Calculated results with some random noise added

[approximate HSE06] monoclinic ZrO2, Al on Zr's site next to Si on Zr's site (remark: the host may rearrange around Al_Zr–Si_Zr(+1)): binding energy of the pair in charge state +1 = 0.65 eV
[approximate HSE06] polar orthorhombic HfO2, complex of Si at a Hf site and Zr substituting for Hf: Fermi-level-dependent binding energy at the host's own trapped hole's level = 0.1 eV